Machine-learning estimates, not calculations

La(001) on SrMoO4(112) (scheelite structure)
functional: ML-r²SCAN+rVV10
remark: this method failed a lab check: a work of adhesion's change between two substrates
interfacial work of separation: 1.3 J m⁻²

P6/mmm YGa2(0001)/Pm-3m ScPd3(111)
functional: ML-r²SCAN+rVV10
interfacial work of separation: 3 J m⁻²

P63/mmc MoSe2(0001)/P63mc ZnS(10-10)
functional: ML-r²SCAN+rVV10
interfacial work of separation: 0.2 J m⁻²

4H SiC(11-20)/Fm-3m RbI(100)
functional: ML-r²SCAN+rVV10
interfacial work of separation: 0.4 J m⁻²

P63/mmc Ta2GaC(0001)/I4/mmm Ca4P2O(001)
functional: ML-r²SCAN+rVV10
remark: this method failed a lab check: work of separation
interfacial work of separation: 1.5 J m⁻²

Pm-3n Nb3Au(110)/Pbcn BiVO4(010)
functional: ML-r²SCAN+rVV10
remark: this method failed a lab check: work of separation
interfacial work of separation: 2.7 J m⁻²

Pm-3m HoMg(110) on Fm-3m NaBr(100)
functional: ML-r²SCAN+rVV10
remark: this method failed a lab check: work of separation
interfacial work of separation: 0.4 J m⁻²

P6/mmm SrAg5(0001) on Pna21 CdP2(110)
functional: ML-r²SCAN+rVV10
remark: this method failed a lab check: work of separation
interfacial work of separation: 1.2 J m⁻²